Task: estimate the ML-r2SCAN result for Bi3Sc2Ge4 in Pnma.
Answer: DOS at the Fermi level 0.328 per eV per atom